# Estimates from a network trained on simulations for materials that may not exist

Compound, Functional, Remark, Electron injection barrier [eV]
monolayer SnSe2 on Al(100), ML-r2SCAN+rVV10 with HSE06 band edges, this method failed a lab check, 0.29
single-layer α-In2Se3 (tetrahedral In down) supported on Cu (110), ML-r2SCAN+rVV10 with HSE06 band edges, this method failed a lab check, 0.17
single-layer InSe supported on TiN (110), ML-r2SCAN+rVV10 with HSE06 band edges, this method failed a lab check, 0.64
single-layer GaTe supported on Pd (100), ML-r2SCAN+rVV10 with HSE06 band edges, this method failed a lab check, 0.98
monolayer PtS2 on ZrSiS, ML-r2SCAN+rVV10 with HSE06 band edges, this method failed a lab check, 0.72
monolayer α-In2Se3 (tetrahedral In down) on Sc(0001), ML-r2SCAN+rVV10 with HSE06 band edges, this method failed a lab check, 0.42
single-layer MoSSe (S side down) supported on Au (111), ML-r2SCAN+rVV10 with HSE06 band edges, this method failed a lab check, 0.44
monolayer α-In2Se3 (octahedral In down) on TiN(100), ML-r2SCAN+rVV10 with HSE06 band edges, this method failed a lab check, -0.55
single-layer Bi2Te3 supported on Cd (0001), ML-r2SCAN+rVV10 with HSE06 band edges, this method failed a lab check, -0.80
single-layer BiOCl supported on TaN (100), ML-r2SCAN+rVV10 with HSE06 band edges, this method failed a lab check, -0.64
single-layer BiOBr supported on NbS2, ML-r2SCAN+rVV10 with HSE06 band edges, this method failed a lab check, 1.37
monolayer MoSi2N4 on Tl(0001), ML-r2SCAN+rVV10 with HSE06 band edges, this method failed a lab check, 0.01
single-layer BiOI supported on Cd (10-10), ML-r2SCAN+rVV10 with HSE06 band edges, this method failed a lab check, -0.42
monolayer GeSe on Os(0001), ML-r2SCAN+rVV10 with HSE06 band edges, this method failed a lab check, 0.86
single-layer HfS2 supported on NiTe2, ML-r2SCAN+rVV10 with HSE06 band edges, this method failed a lab check, 0.28
monolayer HfS2 on Ir(100), ML-r2SCAN+rVV10 with HSE06 band edges, this method failed a lab check, 0.67